Surrogate-model predictions

crystal	symmetry	system	functional	remark	result
Si2N2O	Cmc21	complex of Sb at a Si site and a Li_i interstitial	surrogate HSE06	shallow levels aren't counted	thermodynamic 0/-2 level above the valence band 5.28 eV
α-quartz GeO2	P3121	P at a site normally held by Ge paired with an interstitial Be atom at nearest-neighbour distance	estimated HSE06	shallow levels aren't counted	energy of the +1/-1 transition below the conduction band bottom 0.02 eV
InGaZnO4	P2/m	Mn on Ga's site next to a vacancy of Zn, an ordered alloy	estimated HSE06	shallow levels aren't counted	location of ε(0/-1) above the valence band edge 1.08 eV
HfO2	Pca21	Mg at a site normally held by Hf with an extra F atom between lattice sites as its nearest neighbour	estimated HSE06	-	stabilization energy of the pair in Mg_Hf(-2) + F_i(-1) → Mg_Hf–F_i(-3) 0.05 eV
ZnTe	F-43m	Zn-site Mo with an adjacent Zn vacancy in the -3 charge state, zinc-blende	ML-predicted r2SCAN	-	activation energy for migration 1.43 eV
zinc-blende SiGe	F-43m	interstitial Ge beside Ta substituting for Si, an ordered alloy	ML-estimated HSE06	-	binding energy (positive if they attract) (Ta_Si(+1) + Ge_i(+2) → Ta_Si–Ge_i(+3)) -0.09 eV
alpha-quartz SiO2	-	substitutional P on the Si site as a nearest neighbour of S at a site normally held by O	ML-predicted HSE06	-	fixed-charge binding energy for P_Si(+1) + S_O(0) → P_Si–S_O(+1) 0.24 eV
bulk 2H-MoS2	-	N on S's site next to Si on S's site	ML-HSE06	shallow levels aren't counted	0/-1 level relative to the VBM 0.31 eV
zinc-blende InP	-	Ni on interstitial sites with charge +2	ML-r2SCAN	-	migration enthalpy 0.97 eV
wurtzite GaN	P63mc	substitutional Sc on the Ga site with N at an interstitial site as its nearest neighbour	ML-estimated HSE06	shallow levels aren't counted	ε(0/-1) − E_V 2.44 eV
alpha-aluminum(III) oxide	-	Ga substitutional on Al complexed with vanadium in an interstitial position	surrogate HSE06	shallow levels aren't counted	trap depth E$_{c}$ − E$_{t}$ (+1/+2) 4.03 eV
bixbyite In2O3	-	single Fe interstitial paired with Si occupying one O site at nearest-neighbour distance	surrogate HSE06	-	binding energy with pair and constituents neutral 1.62 eV
cubic Sc2O3	Ia-3	nearest-neighbor pair of a Sc vacancy and B substituting for Sc	ML-estimated HSE06	-	binding energy at E_F = mid-gap 0.71 eV
rhombohedral LaAlO3	-	Ta substituting for La and F at a site normally held by O side by side	ML-estimated HSE06	-	binding energy (positive if they attract) (between neutral defects) 0.55 eV
C	Fd-3m	first-neighbour pair formed by a vacant C site and Au at a site normally held by C	estimated HSE06	-	binding energy (positive if they attract) (Au_C(-1) + v_C(0) → Au_C–v_C(-1)) 8.41 eV
hafnon (HfSiO4)	-	In on the Hf site next to La on the Hf site	ML-predicted HSE06	-	E_B (neutral) 0.38 eV
A-La2O3	-	complex of Mo substituting for La and substitutional Si on the O sublattice	surrogate HSE06	shallow levels aren't counted	+7/+5 charge-state transition energy above the VBM 1.95 eV
β-Ga2O3	-	nearest-neighbor pair of a P atom occupying a Ga site and Nb substituting for Ga	ML-predicted HSE06	-	binding energy of the pair in charge state +4 -0.99 eV
h-BN	P63/mmc	As on N's site next to Ti on B's site	ML-estimated HSE06	-	binding energy of the 0 complex 0.76 eV
monoclinic ZrO2	-	Au atom at an interstitial site carrying total charge +1	surrogate HSE06	-	activation energy for migration 2.22 eV
2H-WS2	P63/mmc	substitutional Sc on the W site and substitutional Re on the W site on neighbouring sites	estimated HSE06	-	defect-pair binding energy for Re_W(+1) + Sc_W(-2) → Re_W–Sc_W(-1) 1.04 eV
GaAs	-	interstitial O atom [0], zinc-blende	ML-predicted HSE06	-	migration barrier 2.1 eV
SiC	-	vacancy-assisted Cr on Si sites (with V_Si) in the 0 charge state, 3C	ML-predicted HSE06	-	activation energy for migration 5.79 eV
zinc-blende ZnS	F-43m	substitutional boron on the zinc sublattice next to a Li_i interstitial	ML-estimated HSE06	shallow levels aren't counted	E(+2/0) − E_VBM 2.43 eV